amorphous Al45Y23Si17Mg15 oxide / an ML model of a learned potential / mass density ρm 3.43 g/cc
melt-quenched amorphous Te0.53Se0.32As0.08Ge0.07 / an ML model of a learned potential / mass density ρm 5.07 g/cc
amorphous La68Al32 oxide / an ML model of a learned potential / mass density ρm 5.30 g/cc
melt-quenched amorphous S0.43Se0.32As0.19Sb0.06 / an ML model of a learned potential / mass density ρm 3.49 g/cc
amorphous Y62Si38 oxynitride with 37% N / an ML model of a learned potential / mass density ρm 4.46 g/cc
melt-quenched amorphous S0.56Si0.33Ge0.11 / an ML model of a learned potential / mass density ρm 1.99 g/cc
melt-quenched amorphous La0.52Si0.25Al0.23O1.63 / an ML model of a learned potential / mass density ρm 4.78 g/cc
amorphous Si67La33 oxynitride with 27% N / an ML model of a learned potential / mass density ρm 4.07 g/cc
melt-quenched amorphous Si0.5S0.43Ga0.07 / an ML model of a learned potential / mass density ρm 2.52 g/cc
amorphous As47Ge8Se41S4 / an ML model of a learned potential / mass density ρm 4.19 g/cc
amorphous As23Ge24Ga16S37 / an ML model of a learned potential / mass density ρm 3.95 g/cc
amorphous Mg33Ga6Se61 / an ML model of a learned potential / mass density ρm 3.85 g/cc